# Surrogate-model predictions for known or invented materials (not simulated directly)

Cu(111) on top of YPO$_4$(100) (zircon type); ML-r2SCAN+rVV10 with HSE06 band edges; E$_c$ − E$_F$ at the interface: 3.6 eV